compound, space group, method, remark, top zone-centre optical mode [cm^-1]
Rb3LiHg2F9 (rubidium lithium mercury fluoride), P-3m1, ML-r2SCAN, without LO-TO splitting, 457
Y2ErSc2BiS9, Pnma, ML-r2SCAN, without LO-TO splitting, 365
RbBiIrBr4 (rubidium bismuth iridium bromide), Pca2_1, ML-r2SCAN+rVV10, without LO-TO splitting, 223
RbGeI3 (rubidium germanium iodide), R3m, ML-r2SCAN+rVV10, without LO-TO splitting, 145
Ni(BrO4)2·6H2O, P-3, ML-r2SCAN+rVV10, without LO-TO splitting, 3742
Ho2MgIrO6 (holmium magnesium iridium oxide), P2_1/c, ML-r2SCAN, without LO-TO splitting, 682
La2(N3)NZn2, C2/m, ML-r2SCANh, without LO-TO splitting, 1460
La2Cu2O2TiSe, P4mm, ML-r2SCAN, without LO-TO splitting, 452
Ba3V16O23 (barium vanadium oxide), Cmmm, ML-r2SCAN, without LO-TO splitting, 638
C6H8Na2O11S2, P-1, ML-r2SCAN, without LO-TO splitting, 3560
cuspidine-type Ga2Nd4O9, -, ML-r2SCAN, without LO-TO splitting, 770
NaMoRe2O6 (sodium molybdenum rhenium oxide), P-1, ML-r2SCAN, without LO-TO splitting, 760